| Compound | Method | Remark | low-frequency dielectric constant |
|---|---|---|---|
| amorphous Al79Ag21 oxide | ML-DFT-r2SCAN | a learned potential made the glass | 9.5 |
| amorphous Hf85Ta8Sr7 oxide | ML-DFT-r2SCAN | a learned potential made the glass | 18.6 |